Surrogate-model predictions

compound & system & functional & remark & ε(-2/-4) above the valence band maximum [eV] \\
\hline
monoclinic ZrO2 & single Cd atom replacing Zr immediately neighbouring a single Ge atom replacing Zr & estimated HSE06 & shallow levels aren't counted & 4.06 \\